## interface between WC and H-terminated diamond (001)
ML-r²SCAN with HSE06 band edges results
remark: this method failed a lab check
electron barrier: 4.89 eV

## glassy Na₀.₆₅S₀.₃₅
ML-r2SCAN results
remark: a learned potential made the glass
static dielectric constant: 9.9

## tetragonal ordered Cd₀.₇₅Zn₀.₂₅Te (I-42m), In substituting for Cd
ML-HSE06 results
remark: further charges may be stable
transition level above valence band (+1/0): 1.71 eV

## glassy As₀.₅₈Se₀.₄₂
ML-r2SCAN results
remark: a learned potential made the glass
static dielectric constant: 12.1

## YRh2 on ZnSe(001)
ML-r²SCAN with HSE06 band edges results
remark: this method failed a lab check
electron barrier: 0.62 eV

## glassy Bi₀.₅₆Ge₀.₂₃Si₀.₂₁O₁.₇₂
ML-r²SCAN+rVV10 results
remark: a learned potential made the glass
formation energy: -1.80 eV/atom

## Ac4AlGe3 (Pmm2)
ML-r2SCAN results
plasma frequency: 2.53 eV

## rhombohedral CaCo₂P₂ (R3c)
ML-r2SCAN results
energy of formation: -0.79 eV per atom

## MgTe₀.₁₈₇₅Se₀.₈₁₂₅/AlP₀.₄₃₇₅As₀.₅₆₂₅ heterostructure, coherently strained to (001)-oriented InP
ML-HSE06 + spin-orbit coupling results
remark: this method failed a lab check
electron barrier from the first layer into the second: -0.50 eV

## CsSiAsS (P-43m), (310) surface
ML-r2SCAN results
surface energy: 0.19 J/m²

## (110)-oriented monoclinic Rb₂KNpO₄ surface (C2/m)
ML-r2SCAN results
surface energy: 0.41 J/m²

## glassy gallium aluminum lanthanum oxynitride (Al/(Ga+Al+La) = 0.13, La/(Ga+Al+La) = 0.04, N/(N+O) = 0.14)
an ML model of a learned potential results
density: 4.31 g/cm³

## ReOsW2C2 (Ama2)
ML-r2SCAN results
resistivity at 300 K: 21.2 μΩ cm

## (0001)-oriented rhombohedral Sr₂Ti₁₀SiSn₁₀Hg₄ surface (R3m)
ML-r2SCAN results
work function: 3.32 eV

## Nb₃Si₂ (100)/SiO₂ (100) (I-42d) junction, lattice match 4
ML-r²SCAN+rVV10 results
remark: this method failed a lab check
work of separation: 2.52 J/m²

## CaO (100)/AgScO₂ (11-20) junction
ML-r²SCAN+rVV10 results
remark: this method failed a lab check
work of separation: 1.07 J/m²